Surrogate-model predictions

compound  case  functional  result
cadmium telluride (CdTe)  P_i migration, +3 charge state  ML-estimated r2SCAN meta-GGA  migration barrier 1.05 eV
monoclinic zirconium oxide  (Ti_Zr–W_Zr) defect complex  ML-estimated HSE06 hybrid DFT  binding energy (Ti_Zr (q = +1) + W_Zr (q = +2) -> (Ti_Zr-W_Zr) (q = +3), positive means attraction) -0.04 eV